Surrogate-model predictions

Calculations on BaTe(100)/MgTi<sub>2</sub>O<sub>5</sub>(110) with ML-r²SCAN+rVV10 yield a work of separation W<sub>sep</sub> of 0.81 J m-2.
With ML-r²SCAN+rVV10, we obtain for V(110)/LaRh(010) a work of separation W<sub>sep</sub> of 2.84 J m-2.
With ML-r²SCAN+rVV10, we obtain for Pt<sub>2</sub>Ge(10-10)/NbGa<sub>3</sub>(101) a work of separation W<sub>sep</sub> of 3.4 J m-2.
Calculations on RuO<sub>2</sub>(100)/SrTa<sub>2</sub>O<sub>6</sub>(100) with ML-r²SCAN+rVV10 (remark: this method failed a lab check: work of separation) yield a work of separation W<sub>sep</sub> of 1.48 J m-2.
Calculations on TiH<sub>2</sub>(101)/CsO(011) with ML-r²SCAN+rVV10 (remark: this method failed a lab check: work of separation) yield a work of separation W<sub>sep</sub> of 0.35 J m-2.
Calculations on Pm-3m Sr3SnO(110) on Fm-3m Th(100) with ML-r²SCAN+rVV10 yield a work of separation W<sub>sep</sub> of 0.82 J m-2.
With ML-r²SCAN+rVV10, we obtain for NbB(111)/Pt<sub>5</sub>Se<sub>4</sub>(001) a work of separation W<sub>sep</sub> of 2.69 J m-2.
Calculations on Fm-3m Rh(111) on P63/mmc MnAs(10-10) with ML-r²SCAN+rVV10 yield a work of separation W<sub>sep</sub> of 3.04 J m-2.
Calculations on Bi<sub>2</sub>Ir<sub>2</sub>O<sub>7</sub>(111)/PbS(111) with ML-r²SCAN+rVV10 (remark: this method failed a lab check: work of separation) yield a work of separation W<sub>sep</sub> of 0.67 J m-2.
With ML-r²SCAN+rVV10, we obtain for Ibam Ti6Ge5(011) on Pm-3m Ti3AlN(110) a work of separation W<sub>sep</sub> of 3.8 J m-2.
Calculations on CaSb<sub>2</sub>O<sub>6</sub>(10-11)/Sm<sub>2</sub>O<sub>2</sub>S(0001) with ML-r²SCAN+rVV10 yield a work of separation W<sub>sep</sub> of 1.64 J m-2.
With ML-r²SCAN+rVV10, we obtain for HfRu(100)/Zr<sub>3</sub>Te(110) a work of separation W<sub>sep</sub> of 5.19 J m-2.